Surrogate-model predictions for possibly hypothetical materials (not first-principles results)

Calculations on La2GaAl3 in R-3m with ML-DFT (r2SCAN) yield a formation energy per atom of -0.56 eV/atom.
Calculations on Ag9Cr4Ge in P1, no. 1 with ML-DFT (r2SCAN) yield a formation energy per atom of 0.10 eV/atom.
With ML-DFT (r2SCAN), we obtain for BIrNi2Zn in P2, no. 3 a formation energy per atom of -0.24 eV/atom.
With ML-DFT (r2SCAN), we obtain for Al4Ni7Hg4Rh in P4/mmm a formation energy per atom of -0.27 eV/atom.